Estimates, from a fitted model

Columns: ML-estimated highest phonon frequency [cm⁻¹]; ML-estimated polycrystalline bulk modulus [GPa]
BiSbCl8: 394, 12.0
AgHgBrO4: 734, 40.4
YFe3B4O12: 1300, 177
Ge0.94Al0.06: 364, 69
MoFeS4: 483, 41.0
H9Al3P8O29 [#165]: 2346, 35.7
germanium diphosphide (GeP2): 427, 41.5
Cu5YO7: 625, 136